{"compound": "(011̄8)-oriented YbNaO₂ surface", "space_group": "R3̄m", "system": "from the bulk band edges", "method": "ML-HSE06", "ionization energy [eV]": 5.3}
{"compound": "(0001)-oriented Ca₆FeCrN₆ surface", "space_group": "P6̄", "system": "from the bulk band edges", "method": "ML-r²SCAN", "ionization energy [eV]": 2.8}
{"compound": "(001)-oriented CoAl₄La₂O₁₀ surface", "space_group": "P2₁/c", "system": "from the bulk band edges", "method": "ML-r²SCAN+U", "ionization energy [eV]": 6.1}
{"compound": "(112̄0)-oriented Cs₄Ag₂Se₃Br₂₀ surface", "space_group": "R3m", "system": "from the bulk band edges", "method": "ML-r²SCAN+rVV10", "ionization energy [eV]": 6.2}
{"compound": "(112̄0)-oriented Rb₃Sc₂F₉ surface", "space_group": "R3̄c", "system": "from the bulk band edges", "method": "ML-HSE06", "ionization energy [eV]": 8.9}
{"compound": "(100)-oriented Ge₂P₂S₆ surface", "space_group": "P2₁/c", "system": "from the bulk band edges", "method": "ML-HSE06", "ionization energy [eV]": 6.4}
{"compound": "(101̄0)-oriented boron trifluoride surface", "space_group": "P6/mmm", "system": "from the bulk band edges", "method": "ML-r²SCAN", "ionization energy [eV]": 10.7}
{"compound": "(112̄)-oriented RbCoHfS₃ surface", "space_group": "Cm", "system": "from the bulk band edges", "method": "ML-r²SCAN+rVV10", "ionization energy [eV]": 4.0}
{"compound": "(011̄2)-oriented LuHf₃NiRh₃Bi₄ surface", "space_group": "R3m", "system": "from the bulk band edges", "method": "ML-HSE06", "ionization energy [eV]": 3.9}
{"compound": "(11̄0)-oriented As₁₆S₁₇ surface", "space_group": "P1", "system": "from the bulk band edges", "method": "ML-HSE06", "ionization energy [eV]": 6.1}
{"compound": "(213̄4)-oriented LuBi₃S₆ surface", "space_group": "R3̄", "system": "from the bulk band edges", "method": "ML-HSE06", "ionization energy [eV]": 5.9}
{"compound": "SrMnO(BO₃)", "space_group": "Pnma", "system": "(100) surface plane, from the bulk band edges", "method": "ML-HSE06", "ionization energy [eV]": 6.5}
{"compound": "Li2CuVO4", "space_group": "Imma", "system": "(110) surface, from the bulk band edges", "method": "ML-HSE06", "ionization energy [eV]": 5.1}
{"compound": "TlCaMn₂(HPO₄)₂(PO₄)", "space_group": "C2/c", "system": "(010) surface plane, from the bulk band edges", "method": "ML-r²SCAN+U", "ionization energy [eV]": 6.0}
{"compound": "(110)-oriented Bi₃GaS₆ surface", "space_group": "Cmc2₁", "system": "from the bulk band edges", "method": "ML-r²SCAN+rVV10", "ionization energy [eV]": 6.1}
{"compound": "(110)-oriented NbVO₅ surface", "space_group": "Pmn2₁", "system": "from the bulk band edges", "method": "ML-HSE06", "ionization energy [eV]": 9.7}
{"compound": "(312̄)-oriented Tb₄N₂S₃ surface", "space_group": "C2/m", "system": "from the bulk band edges", "method": "ML-r²SCAN", "remark": "4f levels left out", "ionization energy [eV]": 4.7}
{"compound": "(010)-oriented Ac₂WO₆ surface", "space_group": "Pmn2₁", "system": "from the bulk band edges", "method": "ML-HSE06", "ionization energy [eV]": 6.9}
{"compound": "(110)-oriented calcium thiosilicate surface", "space_group": "P4̄", "system": "from the bulk band edges", "method": "ML-HSE06", "ionization energy [eV]": 6.1}
{"compound": "(112̄0)-oriented Gd₃ScO₆ surface", "space_group": "R3̄", "system": "from the bulk band edges", "method": "ML-HSE06", "ionization energy [eV]": 5.2}
{"compound": "Mg2Zn2Te3O", "space_group": "C2", "system": "(30-1) surface, from the bulk band edges", "method": "ML-r²SCAN+rVV10", "ionization energy [eV]": 5.6}
{"compound": "Sn4SeS3", "space_group": "P-1", "system": "(-121) surface, from the bulk band edges", "method": "ML-HSE06", "ionization energy [eV]": 5.0}
{"compound": "(011)-oriented SrVHTeO₆ surface", "space_group": "P2₁/c", "system": "from the bulk band edges", "method": "ML-HSE06", "ionization energy [eV]": 7.3}
{"compound": "TlF3", "space_group": "Pnma", "system": "(010) surface, from the bulk band edges", "method": "ML-HSE06", "ionization energy [eV]": 11.2}